## amorphous Al-La-Si-O (cation ratio Al:La:Si = 44:40:16)
an ML model of a learned potential results
density: 4.4 g/cm³